ML-r²SCAN+rVV10 with HSE06 band edges gives a CuBr(110)/ScAuSn(110) junction a valence offset (film less substrate) of -1.5 eV.
ML-r²SCAN+rVV10 with HSE06 band edges gives a KCl(110)/AlP(111)B junction, fit 3 a valence offset (film less substrate) of -2.9 eV.
ML-r²SCAN+rVV10 with HSE06 band edges gives a Li₂CN₂(213)/CdTe(111)B junction a valence offset (film less substrate) of -1.0 eV.
ML-r²SCAN+rVV10 with HSE06 band edges gives a Ca₄P₂O(001)/SnO₂(100) junction, fit 3 a valence offset (film less substrate) of 3.1 eV.
ML-r²SCAN+rVV10 with HSE06 band edges gives a hexagonal Si₃N₄(11-20)/CuNbO₃(110) junction a valence offset (film less substrate) of -0.9 eV.
ML-r²SCAN+rVV10 with HSE06 band edges gives an Y₂GeO₅(110)/cubic LaAlO₃(110) junction a valence offset (film less substrate) of -0.4 eV.
ML-r²SCAN+rVV10 with HSE06 band edges gives a CaCN₂(01-12)/Cu₂CdSnTe₄(001) junction a valence offset (film less substrate) of -1.5 eV.
ML-r²SCAN+rVV10 with HSE06 band edges gives a PtS(101)/PbS(110) junction a valence offset (film less substrate) of -0.3 eV.
ML-r²SCAN+rVV10 with HSE06 band edges predicts that a CaGa₄O₇(110)/InGaAs₂(001) [zincblende (100)] junction has a valence offset (film less substrate) of -3.2 eV.
ML-r²SCAN+rVV10 with HSE06 band edges gives P63/mmc MoS2(0001) on R-3m LaSb5O12(10-14) a valence offset (film less substrate) of 1.7 eV.
ML-r²SCAN+rVV10 with HSE06 band edges predicts that a PdO₂(100) (I-42d)/trigonal SiO₂(01-11) junction has a valence offset (film less substrate) of 1.0 eV.
ML-r²SCAN+rVV10 with HSE06 band edges predicts that a Na₃P(0001)/MoSe₂(0001) junction, fit 2 has a valence offset (film less substrate) of 0.8 eV.
ML-r²SCAN+rVV10 with HSE06 band edges predicts that P4/nmm BiOCl(001) on C2221 Y3TaO7(010) has a valence offset (film less substrate) of -1.4 eV.
ML-r²SCAN+rVV10 with HSE06 band edges predicts that a LaInO₃(110)/ZnGeO₃(0001) junction has a valence offset (film less substrate) of 0.8 eV.
ML-r²SCAN+rVV10 with HSE06 band edges predicts that a hexagonal GaN(11-20)/NaInS₂(10-14) junction has a valence offset (film less substrate) of 0.5 eV.
ML-r²SCAN+rVV10 with HSE06 band edges gives a CaTiO₃(010)/Sb₂Te₃(0001) junction a valence offset (film less substrate) of -2.2 eV.
ML-r²SCAN+rVV10 with HSE06 band edges gives a WS₂(0001)/GeS(100) junction, fit 2 a valence offset (film less substrate) of -0.3 eV.
ML-r²SCAN+rVV10 with HSE06 band edges predicts that an YNiBi(110)/WS₂(0001) junction has a valence offset (film less substrate) of 1.1 eV.
ML-r²SCAN+rVV10 with HSE06 band edges predicts that a hexagonal MoS₂(0001)/YCuS₂(001) junction, fit 2 has a valence offset (film less substrate) of 0.4 eV.
ML-r²SCAN+rVV10 with HSE06 band edges gives P-4m2 InGaSb2(001) [zincblende (100)] on I4/mmm KAgO(110) a valence offset (film less substrate) of 2.5 eV.
ML-r²SCAN+rVV10 with HSE06 band edges gives a Gd₂Ti₂O₇(110)/Ba₃MgNb₂O₉(10-12) junction, fit 3 (remark: 4f levels left out) a valence offset (film less substrate) of -0.3 eV.
ML-r²SCAN+rVV10 with HSE06 band edges gives a Pb₂ZrTiO₆(100) [perovskite (110)]/SiO₂(001) (P4₁2₁2) junction a valence offset (film less substrate) of 2.4 eV.
ML-r²SCAN+rVV10 with HSE06 band edges predicts that a CdF₂(110)/WSe₂(0001) junction has a valence offset (film less substrate) of -3.5 eV.
ML-r²SCAN+rVV10 with HSE06 band edges gives a ZrSe₃(101)/Ac₂O₃(0001) junction a valence offset (film less substrate) of 1.6 eV.
ML-r²SCAN+rVV10 with HSE06 band edges gives 4H SiC(11-20) on P-3m1 HfS2(0001) a valence offset (film less substrate) of 0.5 eV.
ML-r²SCAN+rVV10 with HSE06 band edges predicts that a CaZn₂P₂(0001)/SrMg₂As₂(10-11) junction has a valence offset (film less substrate) of 0.3 eV.
ML-r²SCAN+rVV10 with HSE06 band edges predicts that a Bi₂GeO₅(110)/RbPrSe₂(0001) junction (remark: 4f levels left out) has a valence offset (film less substrate) of -1.8 eV.
ML-r²SCAN+rVV10 with HSE06 band edges gives a SrCaSi(100)/CdZnTe₂(100) [zincblende (110)] junction a valence offset (film less substrate) of 0.7 eV.
ML-r²SCAN+rVV10 with HSE06 band edges gives an AlO₂H(100)/t-HfO₂(001) junction a valence offset (film less substrate) of 0.3 eV.
ML-r²SCAN+rVV10 with HSE06 band edges gives a CuInO₂(11-20)/HgCdTe₂(100) [zincblende (110)] junction a valence offset (film less substrate) of -0.6 eV.
ML-r²SCAN+rVV10 with HSE06 band edges predicts that Pca21 ZrO2(100) on P63/mmc InSe(0001) has a valence offset (film less substrate) of -2.5 eV.
ML-r²SCAN+rVV10 with HSE06 band edges predicts that Pbcm CaNb2O4(010) on P63/mmc MoTe2(0001) has a valence offset (film less substrate) of 0.9 eV.